formula  symmetry  theory  ε_0 − ε_∞
monoclinic SrGeAs2O8  C2/m  ML-r²SCAN  7
Rb2Cr2O7  P-1  ML-r²SCAN  3.6
KCoGe3N6  I4122  ML-r²SCAN and HSE06  6
monoclinic La2O3  P2_1/m  ML-r²SCAN  19
MgCl2  P42/nmc  ML-r²SCAN and r²SCAN+rVV10  2.5
monoclinic InFeLa2O6  P2_1/c  ML-r²SCAN+U and HSE06  21
orthorhombic RbP4N7  Pnma  ML-r²SCAN  4.4
orthorhombic Zn2SO3F2  Pnma  ML-r²SCAN  6
monoclinic Y3Si2O7I3  P2_1  ML-r²SCAN  7
KAc3Si6CN18  P1  ML-r²SCAN  8
monoclinic V2CaSrO7  P2_1/c  ML-r²SCAN  6
monoclinic HgCuF4  P2_1/c  ML-r²SCAN+U and HSE06  5
monoclinic AcFeIn2O6  P2_1/c  ML-r²SCAN+U and HSE06  20
monoclinic PdKF4  C2/m  ML-r²SCAN and HSE06  2.9
rhombohedral InSc2BO6  R-3  ML-r²SCAN+U and HSE06  10
monoclinic U2Na2O7  C2/m  ML-r²SCAN and r²SCAN+rVV10  9
cubic Sn3N4  Fd-3m  ML-r²SCAN  8
SiTe2  I-4  ML-r²SCAN  1.7
orthorhombic C4H4AgCl4N2NbO  Cmce  ML-r²SCAN and r²SCAN+rVV10  3.4
orthorhombic CrBaTeS6  Fddd  ML-r²SCAN and HSE06  6
monoclinic RuAs3O9  Pc  ML-r²SCAN and HSE06  3.8
Na2MnO3  C2/m  ML-r²SCAN+U and HSE06  7
Ag2NbV2S6  P-1  ML-r²SCAN and r²SCAN+rVV10  7
Na4OI2  I4/mmm  ML-r²SCAN  4.5
monoclinic V2HfO7  P2_1  ML-r²SCAN  8
Tl2Pd3S4  Fddd  ML-r²SCAN  14
orthorhombic ScNa2SbS4  Imma  ML-r²SCAN  37
tetragonal Au2SrF8  I422  ML-r²SCAN  2.0
BaFe2O3  I41/amd  ML-r²SCAN  13
tetragonal HfAg4Se4  I-42m  ML-r²SCAN and r²SCAN+rVV10  1.6
As2S2O9  Cc  ML-r²SCAN  11
BeGeSb2  I-42d  ML-r²SCAN and r²SCAN+rVV10  0.5